Task: estimate the ML-r2SCAN result for amorphous Si55Ta45 oxynitride with 34% N (remark: a learned potential made the glass).
Answer: formation energy -2.18 eV/atom

Task: estimate the ML-r2SCAN+U result for Cs2UO4 in P3.
Answer: bulk modulus 40.2 GPa

Task: estimate the ML-r2SCAN result for SrNbSi in Pmmn.
Answer: formation energy -0.42 eV per atom

Q: What does ML-r2SCAN with HSE06 band edges give for Si at the As position in VRuAs in F-43m (remark: further charges may be stable)?
A: The transition level above valence band (0/-1) is 0.00 eV.

Q: What does ML-r2SCAN+rVV10 with HSE06 band edges give for the Mo<sub>3</sub>Si(110) (Pm-3n)/Mg<sub>3</sub>P<sub>2</sub>(110) (Ia-3) contact (remark: this method failed a lab check)?
A: The electron barrier is 0.37 eV.

Q: What does ML-HSE06+SOC give for an In<sub>0.0625</sub>Al<sub>0.1875</sub>Ga<sub>0.75</sub>Sb/Al<sub>x</sub>Ga<sub>1−x</sub>Sb (x = 0.1875) heterostructure grown on InAs<sub>0.25</sub>P<sub>0.75</sub>(001) (remark: this method failed a lab check)?
A: The hole barrier from the first layer into the second is 0.03 eV.

Task: estimate the ML-r2SCAN with HSE06 band edges result for the AuSn/Ga<sub>2</sub>AsP(110) contact (remark: this method failed a lab check).
Answer: electron barrier 1.25 eV

Q: What does ML-r2SCAN give for the (001) surface of Tm3FeSi3 in C2/m?
A: The surface energy is 1.36 J/m².

Task: estimate the ML-r2SCAN result for Ca<sub>2</sub>Au<sub>7</sub>Zn in P-4m2.
Answer: predicted band gap 0.00 eV

Q: What does ML-r2SCAN give for TiSiAs in Pnma (remark: without LO-TO splitting)?
A: The highest zone-center phonon is 385 cm⁻¹.

Q: What does ML-HSE06+SOC give for InAs0.3125P0.6875/In0.75Al0.25As on GaSb(001) (remark: this method failed a lab check)?
A: The electron barrier from the first layer into the second is 0.01 eV.

Q: What does ML-r2SCAN, from the Fermi surface give for Na<sub>2</sub>Ta<sub>3</sub>N<sub>4</sub> in P-3m1?
A: The mean plasma frequency is 3.46 eV.

Q: What does ML-r2SCAN give for Zr<sub>5</sub>FeSb<sub>2</sub>(100) surface in I4/mcm?
A: The adsorption energy of H by r2SCAN is -1.11 eV.

Task: estimate the ML-r2SCAN result for a neutral O vacancy in LiMn3O6 in Cm (O-rich).
Answer: formation energy 2.51 eV

Task: estimate the ML-r2SCAN+rVV10 result for a-Zr-Ge-O (cation ratio Zr:Ge = 84:16) (remark: a learned potential made the glass).
Answer: formation energy -3.36 eV/atom

Task: estimate the ML-r2SCAN result for a neutral Ge vacancy in Co5Ge3 in C2/c (Ge-rich).
Answer: formation energy 1.29 eV

Task: estimate the ML-r2SCAN+rVV10 result for amorphous zirconium silicon lanthanum yttrium oxide (Si/(Zr+Si+La+Y) = 0.21, La/(Zr+Si+La+Y) = 0.19, Y/(Zr+Si+La+Y) = 0.16) (remark: a learned potential made the glass).
Answer: density 5.05 g/cm³

Q: What does ML-r2SCAN give for a neutral C vacancy in Cs4TiC3 in P63/mmc (C-rich)?
A: The formation energy is 1.50 eV.

Q: What does ML-r2SCAN give for Rb<sub>3</sub>Zn<sub>8</sub>Ge<sub>3</sub>F<sub>25</sub>(001) surface in P-42m?
A: The ionization energy is 5.74 eV.

Task: estimate the ML-r2SCAN result for the PdSi/O-terminated diamond(110) contact.
Answer: interface energy -1.55 J/m²

Q: What does ML-r2SCAN+rVV10 give for a two-layer Cu<sub>2</sub>WS<sub>4</sub> slab (remark: this method failed a lab check)?
A: The work of separation is 0.274 J/m².

Task: estimate the ML-r2SCAN+rVV10 result for K<sub>2</sub>SnAs<sub>2</sub>S<sub>6</sub>(10-10) surface in P-3.
Answer: ionization energy 5.19 eV

Task: estimate the ML-r2SCAN result for Li<sub>2</sub>MnCuAu<sub>12</sub> in P4/mmm.
Answer: bulk modulus 127 GPa

Q: What does ML-r2SCAN give for Ta<sub>9</sub>W in Im-3m?
A: The plasma frequency is 7.89 eV.

Task: estimate the ML-r2SCAN+rVV10 result for La<sub>2</sub>AgAlTe<sub>5</sub> in Cmc2<sub>1</sub>.
Answer: hole mass 0.67 m_e

Q: What does ML-HSE06 give for the F self-interstitial in HfF<sub>4</sub> in P2<sub>1</sub>/c (remark: further charges may be stable)?
A: The transition level above valence band (0/-1) is 2.41 eV.

Q: What does ML-r2SCAN+rVV10 with HSE06 band edges give for monolayer PdS2 on ZrSiSe (remark: this method failed a lab check)?
A: The electron barrier is 0.92 eV.

Task: estimate the ML model of a dielectric-dependent hybrid+SOC result for LaAlO3/LaAl0.75Y0.25O3 on BaTiO3(001) (remark: this method failed a lab check).
Answer: electron barrier from the first layer into the second 0.81 eV

Task: estimate the ML-r2SCAN result for a neutral missing N atom in Hf<sub>3</sub>N<sub>2</sub> in R-3c (in the nitrogen-rich limit).
Answer: formation energy 3.80 eV

Task: estimate the ML-r2SCAN+U+rVV10 result for Co5As2P3H5O15 in Pbcm (remark: without LO-TO splitting).
Answer: highest zone-center phonon 3211 cm⁻¹

Task: estimate the ML-r2SCAN+rVV10 result for monolayer SnS2 on Cu(110).
Answer: unrelaxed work of separation 4.36 J/m²

Task: estimate the ML-r2SCAN+rVV10 result for the LiF(100) (Fm-3m)/Si<sub>3</sub>N<sub>4</sub>(10-10) (P31c) interface (remark: this method failed a lab check).
Answer: work of separation 1.33 J/m²